Machine-learning estimates, not calculations

o-HfO2 [Pca2_1], F–C complex (F_{O}–C_{i}) by ML-estimated hybrid DFT (HSE06) (remark: shallow levels aren't counted) => transition level above valence band (-3/-5) 5.9 eV
α-quartz SiO2 [P3_221], Cd–Y complex (CdSi–YSi) by ML-hybrid DFT (HSE06) (remark: shallow levels aren't counted) => transition level above valence band (-2/-3) 4.54 eV
α-Al2O3, C–Ta complex (CO–TaAl) by ML-estimated hybrid DFT (HSE06) (remark: shallow levels aren't counted) => transition level above valence band (-1/-2) 7.02 eV
wurtzite GaN [P63mc], Se on N's site next to interstitial Mn by ML-hybrid DFT (HSE06) (remark: shallow levels aren't counted) => transition level above valence band (+3/+2) 0.94 eV
wurtzite AlN [P63mc], Te on N's site next to interstitial Ni by ML-hybrid DFT (HSE06) (remark: shallow levels aren't counted) => transition level above valence band (+4/+3) 0.04 eV
3C-SiC [F-43m], P–Te complex (PSi–TeSi) by ML-estimated hybrid DFT (HSE06) (remark: shallow levels aren't counted) => transition level above valence band (+2/+1) 1.96 eV